Machine-learning estimates, not calculations

According to ML-estimated r2SCAN+rVV10, Pm-3m ErMg(111) on Pm-3m NbRh3(100) has a work of separation of 4.07 J/m².
According to ML-estimated r2SCAN+rVV10, Pm-3m NbRh3(111) covered by Im-3m Ta(111) has a work of separation of 4.69 J/m².
According to ML-estimated r2SCAN+rVV10, F-43m AlP(110) covered by R-3m RbHoS2(11-20) has a work of separation of 0.74 J/m².
At the ML-estimated r2SCAN+rVV10 level, C2/c Nb2O5(001) covered by P6_3/mmc V2GaC(0001) (remark: this method failed a lab check: work of separation) shows a work of separation of 2.86 J/m².